# Approximate values from a learned model for known or invented materials

At the ML-r²SCAN level, RuMoNi2Fe6U4 (Cmc21, no. 36) shows a modulus of rigidity of 48.5 GPa.